Approximate values from a learned model for real and hypothetical materials (not simulated directly)

We ran ML-HSE06 on Pd2VF7 (P42/mnm) and found that its electronic contribution to the dielectric constant is 2.9. When Mo2B on InAs(110) is calculated with ML-r2SCAN, the specific interface energy γi is 1.6 J m-2. We ran ML-r²SCAN+rVV10 on tetragonal W5Si3(110) on a cubic AlAs(110) substrate (remark: this method failed a lab check) and found that its W_sep is 2.2 J m-2. We ran ML-r2SCAN on the NbB2/N-terminated diamond(111) interface and found that its specific interface energy γi is 4.6 J m-2. We ran ML-r2SCAN on Dy2Si2Se3S4 (No. 14) and found that its bulk elastic modulus is 48 GPa. We ran ML-r²SCAN with hybrid band edges on an a-Ti0.6Si0.4O1.71N0.19/ML WS2 stack (remark: a learned potential made the glass; this method failed a lab check) and found that its conduction band discontinuity (insulator minus the semiconductor) is 0.5 eV. When MgCdSe2 (R3m) (at 300 K) is calculated with ML-r²SCAN+rVV10, the isotopically pure lattice thermal conductivity is 8 W/m·K. When Si0.5Al0.27Te0.23O1.451N0.276 glass is calculated with ML-r²SCAN with HSE06's shift (remark: a learned potential made the glass; this method failed a lab check), the estimated Tauc optical gap is 4.0 eV. When a S antisite on the Zn site (SZn) in MgZnS2 (No. 115) is calculated with ML-HSE06 (remark: further charges may be stable), the ε(+1/0) − Ev is 0.9 eV. When Br vacancy migration in Ba3B10O17Br2 (No. 15) (ion charge: 2, path: the easiest) is calculated with ML-HSE06 on a learned potential's paths, the migration barrier is 1.4 eV. We ran ML-r2SCAN on BaS3O10 (No. 14) and found that its rigidity modulus is 13 GPa. We ran ML-r2SCAN on K4MgZnSn2 (No. 12) and found that its bulk elastic modulus is 14 GPa. We ran ML-r²SCAN+rVV10 and HSE06 on LiGdHf2Se2S5 (No. 22) and found that its low-frequency dielectric constant is 18. We ran ML-r²SCAN+rVV10 with HSE06 band edges on the tetragonal KN3(112)/cubic Ge(110) heterojunction, fit 2 and found that its valence band step from the substrate to the film is -3.3 eV. We ran ML-r2SCAN on a neutral missing S atom (VS) in Tl7Sc9S24 (No. 2) (S-rich) and found that its E_f is 0.3 eV. When the NaTaO3/KTaO3 interface, pseudomorphic on NaNbO3(001) is calculated with an ML model of a dielectric-dependent hybrid with spin–orbit coupling (remark: this method failed a lab check), the valence band step from the second layer to the first layer is -0.1 eV. When an Al substitutional on Be (AlBe) in HgBeTe2 (No. 122) is calculated with ML-r²SCAN+rVV10 with HSE06 band edges (remark: further charges may be stable), the ε(+1/0) − Ev is 1.9 eV. When the (101) face of B5Sn4Se (No. 71) is calculated with ML-r²SCAN+rVV10, the workfunction is 4.6 eV. We ran ML-r2SCAN on Sr3Ir4Pb13 (No. 223) and found that its bulk elastic modulus is 67 GPa. When the (01-1) face of LiNi(SeO4)F (No. 2) is calculated with ML-r²SCAN+U, the surface energy is 0.5 J m-2. When a Cr substitutional on In (CrIn) in CaIn2O4 (calcium indate) (No. 14) is calculated with ML-HSE06 (remark: further charges may be stable), the ε(+1/0) − Ev is 2.0 eV. When the Lu3Sc–a-ZrO2 interface is calculated with ML-r2SCAN (remark: a learned potential made the glass), the unrelaxed W_sep is 5.1 J m-2. When Hf21.5Y8.3Si4.9O65.3 glass is calculated with ML-r²SCAN+rVV10 (remark: a learned potential made the glass), the Young's modulus of elasticity is 129 GPa. When Cs2KIrCl6 (No. 12) is calculated with ML-r²SCAN+rVV10, the hole effective mass is 8 mₑ. When Ca4LuMg2Al3Zn (No. 10) is calculated with ML-r2SCAN, the formation energy is -0.2 eV/atom. We ran ML-r2SCAN on Ti in Cu at 400 K and found that its grain-boundary segregation free energy ΔG_seg is -0.5 eV. We ran ML-r²SCAN+U on CoSnF7 (No. 74) and found that its rigidity modulus is 23 GPa. When a Ga antisite on the N site (GaN) in GaN (gallium nitride) (No. 186) is calculated with ML-HSE06 (remark: further charges may be stable), the ε(0/-1) − Ev is 2.6 eV. We ran ML-r²SCAN+rVV10 with HSE06 band edges on ML ZrNCl in contact with Cd(0001) (remark: this method failed a lab check) and found that its Schottky barrier to the conduction band is 0.1 eV. When Ca5Y (No. 123) is calculated with ML-r2SCAN, the bulk elastic modulus is 20 GPa. When Hf2PdSb3 (P-4m2) is calculated with ML-r2SCAN, the rigidity modulus is 39 GPa. When ZnSc8Ti9N18 (R3m) is calculated with ML-r2SCAN, the bulk resistivity at room temperature is 37 μΩ-cm.